## rhombohedral Zn2Si6W5Au in #166
ML-DFT-r2SCAN results
unscreened plasma energy (minimum over polarisation directions): 2.1 eV